Estimated by a model fitted to DFT

{"compound": "Au(001)–ScN(001) (rock salt structure) interface", "method": "estimated r2SCAN+rVV10", "remark": "this method failed its lab check", "work of separation [J/m²]": 1.39}
{"compound": "La(111)–TaSi2(10−11) (C40 structure) interface", "method": "estimated r2SCAN+rVV10", "remark": "this method has passed no lab check, and failed one on pairs that react", "work of separation [J/m²]": 2.84}
{"compound": "Ba2ZnN2(001)/SrCaGe(001)", "method": "estimated r2SCAN+rVV10", "work of separation [J/m²]": 0.97}
{"compound": "Fm-3m K2O(111) on R-3m Ca2AsI(0001)", "method": "estimated r2SCAN+rVV10", "work of separation [J/m²]": 0.26}
{"compound": "ZrSi2(010)/CaSe(100)", "method": "estimated r2SCAN+rVV10", "remark": "this method failed a lab check: work of separation", "work of separation [J/m²]": 0.94}
{"compound": "Cu(110)/TiGa3(101)", "method": "estimated r2SCAN+rVV10", "work of separation [J/m²]": 3.23}
{"compound": "TiSi(001)/HfMo2(100)", "method": "estimated r2SCAN+rVV10", "work of separation [J/m²]": 3.9}
{"compound": "Zr(0001)–CoSi(001) (FeSi structure) interface", "method": "estimated r2SCAN+rVV10", "remark": "this method has passed no lab check, and failed one on pairs that react", "work of separation [J/m²]": 4.27}
{"compound": "Pm-3m NdHg(111) on Fm-3m Na2S(111)", "method": "estimated r2SCAN+rVV10", "remark": "this method failed a lab check: work of separation", "work of separation [J/m²]": 0.7}
{"compound": "Pt3Ge2(101)/Y2C(10-14)", "method": "estimated r2SCAN+rVV10", "work of separation [J/m²]": 2.88}
{"compound": "C2/c Cu6Sn5(110) on I4/mmm ZrAl3(001)", "method": "estimated r2SCAN+rVV10", "work of separation [J/m²]": 2.36}
{"compound": "F-43m GaAs(100) on F-43m SiGe(110)", "method": "estimated r2SCAN+rVV10", "work of separation [J/m²]": 2.19}
{"compound": "Ca3SnO(110)/BeTe(110)", "method": "estimated r2SCAN+rVV10", "work of separation [J/m²]": 0.59}
{"compound": "body-centered cubic W(110)/HfMo2(110)", "method": "estimated r2SCAN+rVV10", "work of separation [J/m²]": 5.43}
{"compound": "Fm-3m Co2FeAl(111) on F-43m ZnS(111)B", "method": "estimated r2SCAN+rVV10", "remark": "this method failed a lab check: work of separation", "work of separation [J/m²]": 2.1}
{"compound": "Imm2 Cu2SnTe3(010) on Fm-3m CaO(100)", "method": "estimated r2SCAN+rVV10", "remark": "this method failed a lab check: work of separation", "work of separation [J/m²]": 0.37}
{"compound": "V(110)–RhSi(110) (FeSi structure) interface", "method": "estimated r2SCAN+rVV10", "remark": "this method has passed no lab check, and failed one on pairs that react", "work of separation [J/m²]": 4.34}
{"compound": "Ta2AlC(0001)/Ga2Te5(121)", "method": "estimated r2SCAN+rVV10", "remark": "this method failed a lab check: work of separation", "work of separation [J/m²]": 3.07}
{"compound": "P41212 Ti5Si4(101) on Pm-3m TiTc(100)", "method": "estimated r2SCAN+rVV10", "work of separation [J/m²]": 5.51}
{"compound": "Ti3InN(100)/KN3(001)", "method": "estimated r2SCAN+rVV10", "remark": "this method failed a lab check: work of separation", "work of separation [J/m²]": 1.86}
{"compound": "YPt2(110)/K2S3(010)", "method": "estimated r2SCAN+rVV10", "remark": "this method failed a lab check: work of separation", "work of separation [J/m²]": 1.73}
{"compound": "Ni3S2(10-11)/Tm(10-10)", "method": "estimated r2SCAN+rVV10", "work of separation [J/m²]": 3.42}
{"compound": "Mg(10-11)/LaScO3(100)", "method": "estimated r2SCAN+rVV10", "remark": "this method failed a lab check: work of separation", "work of separation [J/m²]": 1.03}
{"compound": "Ni(111)/YRh2(111)", "method": "estimated r2SCAN+rVV10", "work of separation [J/m²]": 3.48}